* non-crystalline indium magnesium tantalum oxide (Mg/(In+Mg+Ta) = 0.35, Ta/(In+Mg+Ta) = 0.18): ML-r2SCAN meta-GGA (remark: a learned potential made the glass) formation energy -2.43 eV/atom
* non-crystalline aluminum magnesium silicon oxide (Mg/(Al+Mg+Si) = 0.26, Si/(Al+Mg+Si) = 0.22): ML-r2SCAN meta-GGA (remark: a learned potential made the glass) formation energy -3.02 eV/atom